# Predictions of a model fitted to DFT for real and hypothetical materials

crystal & space group & system & method & result \\
\hline
Mg$_{3}$Zr$_{2}$N$_{4}$ & P$\bar{3}$m1 & (0001) face & ML-DFT-r2SCAN & adsorption energy of H by r2SCAN -0.79 eV \\
GaSb (gallium antimonide) & P6$_{3}$/mmc & (10$\bar{1}$0) face & ML-RPBE & adsorption energy of COOH by RPBE 0.04 eV \\
K4NaCuO3 & Immm & (010) surface & an ML model of the study of adsorption in HSE06 (starting from r²SCAN's structures) & adsorption energy of H2O by HSE06 -0.81 eV \\
NbPdGe & I4mm & (1 0 5) face & ML-RPBE & adsorption energy of Cl by RPBE -1.57 eV \\
YB & Fm$\bar{3}$m & (1 1 0) face & an ML model of the study of adsorption in HSE06 (starting from r²SCAN's structures) & adsorption energy of CO by HSE06 -2.56 eV \\
Sc2Mg6N & P-31m & (10-12) surface & ML-DFT-r2SCAN & adsorption energy of Cl by r2SCAN -2.68 eV \\
Dy$_{2}$CO & I4$_{1}$/amd & (1 0 0) face & ML-DFT-r2SCAN & adsorption energy of N by r2SCAN -0.83 eV \\
Ta2NbW2Mo4 & C2/m & (100) surface & an ML model of the study of adsorption in HSE06+D4 (starting from r²SCAN's structures) & adsorption energy of S by HSE06+D4 -3.53 eV \\
ScPd$_{5}$As & P4/mmm & (0 0 1) face & ML-DFT-r2SCAN & adsorption energy of H by r2SCAN -0.59 eV \\
CaLaMg$_{2}$Sn$_{2}$ & P$\bar{3}$m1 & (10$\bar{1}$4) face & ML-RPBE & adsorption energy of O by RPBE -2.22 eV \\
Re$_{2}$B & Fddd & (0 1 1) face & ML-RPBE & adsorption energy of H by RPBE -0.65 eV \\
BiRhSe & Pbca & (1 0 2) face & an ML model of the study of adsorption in HSE06+D4 (starting from r²SCAN+rVV10's structures) & adsorption energy of CO by HSE06+D4 -1.91 eV \\
Cu$_{4}$GaP$_{10}$ & R3m & (11$\bar{2}$0) face & ML-DFT-r2SCAN & adsorption energy of HCOO by r2SCAN -1.65 eV \\
PaN & Fm-3m & (100) surface & ML-DFT-r2SCAN & adsorption energy of H by r2SCAN -0.40 eV \\
Zr$_{3}$SiN & Cmcm & (1 3 1) face & ML-BEEF-vdW, on RPBE's structures & adsorption energy of CO by BEEF-vdW -2.73 eV \\
Al$_{2}$SiTe & I$\bar{4}$2d & (1 1 0) face & ML-RPBE & adsorption energy of OOH by RPBE 2.74 eV \\
Y$_{3}$Mg$_{3}$Co$_{2}$ & C2/m & (1 0 0) face & ML-RPBE & adsorption energy of S by RPBE -2.98 eV \\
Ti2ZrSnN & Cmcm & (101) surface & ML-DFT-r2SCAN & adsorption energy of H by r2SCAN -1.25 eV \\
RuIr2Zn9 & P63/mmc & (0001) surface & an ML model of the study of adsorption in HSE06 (starting from r²SCAN's structures) & adsorption energy of C by HSE06 3.75 eV \\
Zr$_{3}$Ti$_{2}$Ga$_{3}$ & P6$_{3}$/mcm & (10$\bar{1}$1) face & ML-RPBE & adsorption energy of N by RPBE -2.57 eV \\
LaPdGa$_{3}$ & Cmcm & (1 1 0) face & ML-DFT-r2SCAN & adsorption energy of CO by r2SCAN -0.90 eV \\
Y$_{3}$ScP$_{4}$ & Cmmm & (1 1 0) face & ML-RPBE & adsorption energy of H by RPBE -0.05 eV \\
LaAgAl & Imm2 & (0 0 1) face & an ML model of the study of adsorption in HSE06+D4 (starting from r²SCAN's structures) & adsorption energy of H by HSE06+D4 -0.69 eV \\
Hf$_{4}$NiGe & Pm$\bar{3}$m & (2 1 0) face & ML-RPBE & adsorption energy of H by RPBE -0.92 eV \\
Zr$_{2}$IrAu$_{2}$In & Amm2 & (0 0 1) face & ML-RPBE & adsorption energy of H by RPBE -0.12 eV \\
K$_{2}$Ir$_{2}$Si$_{2}$GaAs$_{3}$ & C2 & (1 3 $\bar{1}$) face & an ML model of the study of adsorption in HSE06 (starting from r²SCAN's structures) & adsorption energy of H by HSE06 -0.55 eV \\
Sc$_{2}$B & P6$_{3}$/mmc & (10$\bar{1}$0) face & ML-BEEF-vdW, on RPBE's structures & adsorption energy of H by BEEF-vdW -1.06 eV \\
NiSnTe & P213 & (100) surface & ML-RPBE & adsorption energy of OH by RPBE 0.38 eV \\
Eu$_{2}$GaGeN & P2$_{1}$/m & (1 0 $\bar{1}$) face & ML-RPBE & adsorption energy of H by RPBE -0.41 eV \\
IrLa & R$\bar{3}$m & (0001) face & ML-DFT-r2SCAN & adsorption energy of OOH by r2SCAN 1.91 eV \\
ZnGa$_{2}$GeN$_{4}$ & Pc & (1 0 0) face & ML-RPBE & adsorption energy of H by RPBE -0.83 eV \\
MnSiSn$_{3}$Pd$_{3}$ & Pm$\bar{3}$m & (1 1 1) face & an ML model of the study of adsorption in HSE06 (starting from r²SCAN's structures) & adsorption energy of H by HSE06 -0.24 eV \\